La5FeBi3 [P6_3/mcm]
functional: ML-r²SCAN+rVV10
volume: 31.1 Å³ per atom